Approximate values from a learned model for real and hypothetical materials (not first-principles results).

Task: estimate the ML-r2SCAN+rVV10 with HSE06 band edges result for Al3Sc(111) on LaOBr(001) (matlockite structure).
Answer: Schottky barrier height for electrons 1.47 eV

Task: estimate the ML-r2SCAN+rVV10 with HSE06 band edges result for TiAl(101) on top of PbWO4(001).
Answer: Schottky barrier height for electrons 1.09 eV

Task: estimate the ML-r2SCAN+rVV10 with HSE06 band edges result for Ga(010) on top of LiCl(110).
Answer: Schottky barrier height for electrons 4.01 eV

Task: estimate the ML-r2SCAN+rVV10 with HSE06 band edges result for Zn(0001) on top of Ta2O5(110).
Answer: Schottky barrier height for electrons 1.60 eV

Task: estimate the ML-r2SCAN+rVV10 with HSE06 band edges result for Zr(0001) on top of diamond-structured C(111).
Answer: Schottky barrier height for electrons 3.98 eV

Task: estimate the ML-r2SCAN+rVV10 with HSE06 band edges result for V(110) on top of MoO3(100).
Answer: Schottky barrier height for electrons 0.35 eV

Task: estimate the ML-r2SCAN+rVV10 with HSE06 band edges result for Pb(001) on top of Ta3N5(110).
Answer: Schottky barrier height for electrons 0.28 eV

Q: What does ML-r2SCAN+rVV10 with HSE06 band edges give for Au(001) on top of SrMoO4(112)?
A: The Schottky barrier height for electrons is 1.73 eV.

Q: What does ML-r2SCAN+rVV10 with HSE06 band edges give for Ga(010) on top of HfGeO4(112)?
A: The Schottky barrier height for electrons is 2.51 eV.

Task: estimate the ML-r2SCAN+rVV10 with HSE06 band edges result for CuZn(110) on top of SrHfO3(001).
Answer: Schottky barrier height for electrons 2.17 eV

Q: What does ML-r2SCAN+rVV10 with HSE06 band edges give for Os(0001) on BaF2(110) (fluorite structure)?
A: The Schottky barrier height for electrons is 3.91 eV.

Q: What does ML-r2SCAN+rVV10 with HSE06 band edges give for Cu(111) on top of MgF2(100)?
A: The Schottky barrier height for electrons is 2.81 eV.

Q: What does ML-r2SCAN+rVV10 with HSE06 band edges give for Zn(0001) on CdF2(111) (fluorite structure)?
A: The Schottky barrier height for electrons is 0.28 eV.

Task: estimate the ML-r2SCAN+rVV10 with HSE06 band edges result for Rh(001) on top of KCl(110).
Answer: Schottky barrier height for electrons 2.57 eV

Task: estimate the ML-r2SCAN+rVV10 with HSE06 band edges result for Sb(0001) on top of LaInO3(001).
Answer: Schottky barrier height for electrons 1.69 eV

Q: What does ML-r2SCAN+rVV10 with HSE06 band edges give for Co(0001) on top of YOF(0001)?
A: The Schottky barrier height for electrons is 3.08 eV.

Q: What does ML-r2SCAN+rVV10 with HSE06 band edges give for Cd(0001) on top of baddeleyite-structured HfO2(−111)?
A: The Schottky barrier height for electrons is 1.50 eV.

Task: estimate the ML-r2SCAN+rVV10 with HSE06 band edges result for TiAl(101) on top of Ta2O5(100).
Answer: Schottky barrier height for electrons 0.71 eV

Task: estimate the ML-r2SCAN+rVV10 with HSE06 band edges result for Ga(010) on top of MgWO4(−111).
Answer: Schottky barrier height for electrons 0.65 eV

Task: estimate the ML-r2SCAN+rVV10 with HSE06 band edges result for Cd(0001) on top of BeO(10−10).
Answer: Schottky barrier height for electrons 4.84 eV

Q: What does ML-r2SCAN+rVV10 with HSE06 band edges give for Re(0001) on HfO2(210) (polar orthorhombic hafnia structure)?
A: The Schottky barrier height for electrons is 2.53 eV.

Q: What does ML-r2SCAN+rVV10 with HSE06 band edges give for Pt3Sn(111) on top of AlF3(10−10)?
A: The Schottky barrier height for electrons is 2.71 eV.

Q: What does ML-r2SCAN+rVV10 with HSE06 band edges give for Al(111) on top of LaScO3(001)?
A: The Schottky barrier height for electrons is 1.71 eV.

Q: What does ML-r2SCAN+rVV10 with HSE06 band edges give for CuPd(110) on top of ZrO2-terminated BaZrO3(001)?
A: The Schottky barrier height for electrons is 2.08 eV.

Task: estimate the ML-r2SCAN+rVV10 with HSE06 band edges result for Al(001) on top of B2O3(01−11).
Answer: Schottky barrier height for electrons 2.96 eV

Task: estimate the ML-r2SCAN+rVV10 with HSE06 band edges result for Tl(0001) on SrSnO3(001) (orthorhombic perovskite structure).
Answer: Schottky barrier height for electrons 0.29 eV

Task: estimate the ML-r2SCAN+rVV10 with HSE06 band edges result for Cu3Au(111) on ThO2(110) (fluorite structure).
Answer: Schottky barrier height for electrons 3.48 eV

Q: What does ML-r2SCAN+rVV10 with HSE06 band edges give for Y(0001) on ZnAl2O4(001) (spinel structure)?
A: The Schottky barrier height for electrons is 1.33 eV.

Task: estimate the ML-r2SCAN+rVV10 with HSE06 band edges result for In(101) on top of PbWO4(001).
Answer: Schottky barrier height for electrons 0.95 eV

Q: What does ML-r2SCAN+rVV10 with HSE06 band edges give for Sn(100) on top of PbWO4(101)?
A: The Schottky barrier height for electrons is 1.87 eV.

Task: estimate the ML-r2SCAN+rVV10 with HSE06 band edges result for CuAu(101) on HfO2(−111) (baddeleyite structure).
Answer: Schottky barrier height for electrons 2.19 eV

Task: estimate the ML-r2SCAN+rVV10 with HSE06 band edges result for Na(110) on top of GaPO4(01−12).
Answer: Schottky barrier height for electrons 1.69 eV